compound, space group, case, functional, result
Al3As16Ga9Ge2Mg2, #216, -, ML-r2SCAN meta-GGA, enthalpy of formation -0.44 eV per atom
CrIr3, Pm-3m, "neutral Ir vacancy, Ir-rich", ML-r2SCAN meta-GGA, formation energy 2.65 eV